{"compound": "double perovskite Ba2TmNbO6", "system": "Ca substitutional on Tm (Ca_Tm), in the growth that favours it most", "method": "ML-r2SCAN with HSE06 band edges", "remark": "further charges may be stable", "defect formation energy E^f for a mid-gap Fermi level [eV]": -0.44}
{"compound": "Cs2U3InGeS11", "space_group": "I4mm, No. 107", "system": "F substitutional on S (F_S), in the growth that favours it most", "method": "ML-r2SCAN+rVV10 with HSE06 band edges", "remark": "further charges may be stable", "defect formation energy E^f for a mid-gap Fermi level [eV]": 0.66}
{"compound": "thorium nitride iodide (ThNI)", "space_group": "P4/nmm, No. 129", "system": "Te substitutional on I (Te_I), in the growth that favours it most", "method": "ML-r2SCAN+rVV10 with HSE06 band edges", "remark": "further charges may be stable", "defect formation energy E^f for a mid-gap Fermi level [eV]": 0.29}
{"compound": "NaMgPS4", "space_group": "I-4, No. 82", "system": "S vacancy (V_S), in the growth that favours it most", "method": "ML-r2SCAN with HSE06 band edges", "remark": "further charges may be stable", "defect formation energy E^f for a mid-gap Fermi level [eV]": 1.60}